Surrogate-model predictions for known or invented materials (not calculations):

We ran ML-r2SCAN on the (105) TaNb2VN surface (P4/mmm) and found that its surface formation energy is 2.6 J m⁻².

We ran ML-r²SCAN with HSE06 band edges on Sr incorporated on the Ag sublattice (Sr_Ag) in Ag2VO2(AsO4) (P-1) (optimal growth conditions for forming the defect) (remark: further charges may be stable) and found that its defect formation energy with EF halfway between the VBM and CBM is 0.8 eV.

When Np3Ge5 (P6_3/mmc) is calculated with ML-r2SCAN, the estimated E_gap is 0.0 eV.

When Lu2O2(CO3) (C2/c) is calculated with ML-r2SCAN, the ion-clamped dielectric constant is 3.6.